amorphous Se0.75Ge0.18Sc0.07 was studied in ML-r2SCAN+rVV10 (remark: a learned potential made the glass), where its Young's modulus equals 15 GPa. Within ML-r2SCAN+rVV10, amorphous Y54Si46 oxynitride with 18% N (remark: a learned potential made the glass) is found to have a Young's modulus of 109 GPa. amorphous Si0.49P0.34Y0.17O2.08 was studied in ML-r2SCAN+rVV10 (remark: a learned potential made the glass), where its Young's modulus equals 62 GPa. amorphous Hf0.69Y0.25Al0.06O1.85 was studied in ML-r2SCAN+rVV10 (remark: a learned potential made the glass), where its Young's modulus equals 140 GPa. amorphous Sn51Ga39Bi10 oxide was studied in ML-r2SCAN+rVV10 (remark: a learned potential made the glass), where its Young's modulus equals 118 GPa. amorphous Co0.83P0.07C0.05B0.05 was studied in ML-r²SCAN (remark: a learned potential made the glass; the modulus is about 15% above a fully relaxed glass's), where its Young's modulus equals 160 GPa. Within ML-r2SCAN+rVV10, amorphous zirconium niobium silicon oxynitride (Zr0.52Nb0.28Si0.2O1.664N0.317) (remark: a learned potential made the glass) is found to have a Young's modulus of 119 GPa. Within ML-r2SCAN+rVV10, amorphous SnZrOx (Sn:Zr = 78:22) (remark: a learned potential made the glass) is found to have a Young's modulus of 130 GPa. amorphous hafnium scandium aluminum oxynitride (Hf0.7Sc0.18Al0.12O0.831N0.68) was studied in ML-r2SCAN+rVV10 (remark: a learned potential made the glass), where its Young's modulus equals 161 GPa. amorphous La0.48Nb0.39Ta0.13O2.02 was studied in ML-r2SCAN+rVV10 (remark: a learned potential made the glass), where its Young's modulus equals 78 GPa. Within ML-r2SCAN+rVV10, amorphous hafnium titanium oxynitride (Hf0.94Ti0.06O1.106N0.596) (remark: a learned potential made the glass) is found to have a Young's modulus of 164 GPa. amorphous Pb0.55Ti0.45O1.45 was studied in ML-r2SCAN+rVV10 (remark: a learned potential made the glass), where its Young's modulus equals 47 GPa. Within ML-r2SCAN+rVV10, amorphous Sr0.47La0.32Zr0.12Ge0.09O1.37 (remark: a learned potential made the glass) is found to have a Young's modulus of 67 GPa. Within ML-r2SCAN+rVV10, amorphous Ge42Si20Te27S11 (remark: a learned potential made the glass) is found to have a Young's modulus of 44 GPa. amorphous S0.93Zn0.07 was studied in ML-r2SCAN+rVV10 (remark: a learned potential made the glass), where its Young's modulus equals 12 GPa. Within ML-r²SCAN, amorphous Co31B44Si25 (remark: a learned potential made the glass; the modulus is about 15% above a fully relaxed glass's) is found to have a Young's modulus of 188 GPa.